Learned estimates of DFT results (not simulated directly)

rhombohedral K$_2$BaLa$_2$Mn$_2$S$_{15}$ (R$\bar{3}$m, no. 166) / ML-r2SCAN+rVV10 / bulk modulus: 33.5 GPa
cubic HfNb$_2$O$_7$ (Pa$\bar{3}$, no. 205) / ML-r2SCAN+rVV10 / bulk modulus: 70 GPa
triclinic LiNp$_2$In$_3$Cl$_{12}$ (P1, no. 1) / ML-r2SCAN+rVV10 / bulk modulus: 14.2 GPa
Si3Ga3C5 (P63/mmc) / ML-DFT-r2SCAN / bulk modulus: 188 GPa
SrAs2Sb2O7 (R32) / ML-DFT-r2SCAN / bulk modulus: 34.6 GPa
hexagonal Ca$_3$Fe$_2$Si$_6$O$_{18}$ (P6/mcc, no. 192) / ML-r2SCAN+U / bulk modulus: 130 GPa
orthorhombic TiTa$_6$Nb$_5$ (Immm, no. 71) / ML-DFT-r2SCAN / bulk modulus: 181 GPa
Ga2Si3Sb2Te11 (C2/m) / ML-DFT-r2SCAN / bulk modulus: 15.2 GPa
tetragonal KIn$_4$P$_3$Te$_2$ (I$\bar{4}$m2, no. 119) / ML-r2SCAN+rVV10 / bulk modulus: 43.2 GPa
tetragonal Sr$_4$Zn$_3$In$_3$Au$_{12}$ (P$\bar{4}$m2, no. 115) / ML-DFT-r2SCAN / bulk modulus: 75 GPa
tetragonal Ta$_4$Re (I4/m, no. 87) / ML-DFT-r2SCAN / bulk modulus: 232 GPa
monoclinic LiKBa$_4$O$_5$ (P2/m, no. 10) / ML-r2SCAN+rVV10 / bulk modulus: 60 GPa
orthorhombic Re$_2$Al$_5$Si$_5$ (Cmcm, no. 63) / ML-DFT-PBEsol / bulk modulus: 147 GPa
monoclinic Ti$_2$V$_3$C$_4$ (C2/m, no. 12) / ML-DFT-r2SCAN / bulk modulus: 234 GPa
tetragonal Ba$_3$O (P4/nmm, no. 129) / ML-DFT-PBEsol / bulk modulus: 14.6 GPa
monoclinic Rb$_3$PaPu$_2$Se$_6$ (C2/m, no. 12) / ML-r2SCAN+rVV10 / bulk modulus: 37.0 GPa
Cd24Zr7ScO32 (Cm) / ML-DFT-r2SCAN / bulk modulus: 93 GPa
orthorhombic Ta$_6$WHf$_5$ (Immm, no. 71) / ML-DFT-r2SCAN / bulk modulus: 160 GPa
monoclinic K$_2$BaCd$_2$O$_4$ (C2/m, no. 12) / ML-DFT-r2SCAN / bulk modulus: 44.9 GPa
orthorhombic AgGaSc$_4$Te$_8$ (Fmm2, no. 42) / ML-DFT-PBEsol / bulk modulus: 44.4 GPa
tetragonal SrHf$_3$InAs$_6$Pt (P4mm, no. 99) / ML-DFT-r2SCAN / bulk modulus: 95 GPa
rhombohedral ordered LaSb$_{0.5}$P$_{0.5}$ (R$\bar{3}$m, no. 166) / ML-DFT-PBEsol / bulk modulus: 66 GPa
monoclinic HgCr$_2$Re$_2$F$_{15}$ (C2/c, no. 15) / ML-r2SCAN+U / bulk modulus: 30.7 GPa
Cr2TcO6 (P-31m) / ML-DFT-r2SCAN / bulk modulus: 252 GPa
Pd6GaB2 (Immm) / ML-DFT-r2SCAN / bulk modulus: 180 GPa
Tm3ScS6 (Cm) / ML-DFT-r2SCAN / bulk modulus: 72 GPa
rhombohedral LiInTiGeO$_6$ (R3, no. 146) / ML-DFT-PBEsol / bulk modulus: 158 GPa
Zr6TaTcC5 (C2/m) / ML-DFT-r2SCAN / bulk modulus: 191 GPa
Ra3SnTe4 (P4/mmm) / ML-r2SCAN+rVV10 / bulk modulus: 32.5 GPa
cubic RuPdP (F$\bar{4}$3m, no. 216) / ML-DFT-r2SCAN / bulk modulus: 225 GPa
tetragonal Pd$_5$SbSe$_2$ (I4/mmm, no. 139) / ML-DFT-r2SCAN / bulk modulus: 34.5 GPa
La3AsN (Pnma) / ML-DFT-r2SCAN / bulk modulus: 69 GPa